Rough figures, taken from calculations and perturbed at random

When the nearest-neighbour configuration of N on the O sublattice and Sr at a site normally held by Hf in polar orthorhombic HfO2 is calculated with approximate HSE06, the binding energy for all-neutral constituents is 2.2 eV.
We ran approximate HSE06 on P at a site normally held by Si as a nearest neighbour of the P-on-Si substitution in 4H-SiC and found that its binding energy (positive if they attract) (between neutral defects) is 0.04 eV.
When a complex of F substituting for O and a missing O atom in hexagonal La2O3 is calculated with approximate HSE06 (remark: a level of v_O(-1) may be missing), the energy lowering upon pairing, F_O(-1) + v_O(-1) → F_O–v_O(-2) is 0.79 eV.
When a nearest-neighbor pair of a F_O substitution and Al on the Zn site in InGaZnO4 [P2/m] (an ordered alloy) is calculated with approximate HSE06, the binding energy with the Fermi level at the conduction band's bottom is -0.48 eV.
We ran approximate HSE06 on substitutional S on the N sublattice next to a Sn_Ga substitution in wurtzite GaN [P63mc] and found that its reaction energy gain for S_N(+1) + Sn_Ga(+1) + e⁻ → S_N–Sn_Ga(+1) is -0.67 eV.
When a vacancy of O next to a vacancy of Zr in Hf0.5Zr0.5O2 in hafnia's polar orthorhombic form, with Hf and Zr in alternate (001) planes is calculated with approximate HSE06 (remark: v_Zr can rearrange into a lower defect), the binding energy (positive if they attract) (Fermi level at mid-gap) is 2.99 eV.
When the F_S-H_i complex in molybdenite (MoS2) [P63/mmc] is calculated with approximate HSE06, the pair binding energy at total charge 0 is 1.01 eV.
We ran approximate HSE06 on the 1NN complex of a single Zn atom replacing Al with the H_i defect in α-Al2O3 and found that its defect-pair binding energy for Zn_Al(0) + H_i(+1) → Zn_Al–H_i(+1) is 0.23 eV.
We ran approximate HSE06 on Si on the B sublattice adjacent to the Si-on-B substitution in h-BN [P63/mmc] and found that its pair binding energy (Si_B(0) + Si_B(0) → Si_B–Si_B(0)) is 1.26 eV.
When the first-neighbour pair formed by Ge substituting for Si and Ni at an interstitial site in silicon is calculated with approximate HSE06 (remark: Ge_Si–Ni_i(0) is lower with its parts further apart), the binding energy of the pair in charge state 0 is -0.08 eV.
We ran approximate HSE06 on H at an interstitial site paired with the Hf_Ge substitutional defect at nearest-neighbour distance in α-quartz GeO2 and found that its pair binding energy (Hf_Ge(0) + H_i(+1) → Hf_Ge–H_i(+1)) is 0.58 eV.
When a vacancy left by a missing Ga atom with N on the P sublattice as its nearest neighbour in zinc-blende GaP [F-43m] is calculated with approximate HSE06 (remark: N_P–v_Ga can rearrange into a lower defect; v_Ga can rearrange into a lower defect), the fixed-charge binding energy for N_P(0) + v_Ga(0) → N_P–v_Ga(0) is -0.31 eV.
When a vacant O site as a nearest neighbour of the Ge-on-Zr substitution in m-ZrO2 is calculated with approximate HSE06, the fixed-charge binding energy (q = -1) is 1.92 eV.
When a single C atom replacing N in the first coordination shell of the Li-on-Al substitution in wurtzite AlN [P63mc] is calculated with approximate HSE06 (remark: C_N–Li_Al(+5) can rearrange into a lower defect; C_N–Li_Al(+5) may not be converged; C_N–Li_Al can rearrange into a lower defect; C_N(+4) may not be converged), the binding energy of the complex formed via C_N(+4) + Li_Al(+1) → C_N–Li_Al(+5) is 6.18 eV.
We ran approximate HSE06 on an interstitial H atom and a single La vacancy on neighbouring sites in rhombohedral LaAlO3 (remark: the host may rearrange around v_La–H_i(+2); a lower state of v_La–H_i(+2) may be missing) and found that its binding energy (positive if they attract) (Fermi level at the valence band's top) is 1.57 eV.
We ran approximate HSE06 on a vacancy on the F site beside Y substituting for Ca in fluorite CaF2 and found that its binding energy (positive if they attract) (Fermi level at mid-gap) is -0.43 eV.